# Predictions of a model fitted to DFT for possibly hypothetical materials (not simulated directly)

With ML-DFT (r2SCAN), we obtain for Cu2In3Sn [P4/nmm] a bulk elastic modulus of 67 GPa.
Calculations on KAu(OH)4 [Amm2] with ML-DFT (r2SCAN) yield a bulk elastic modulus of 32.1 GPa.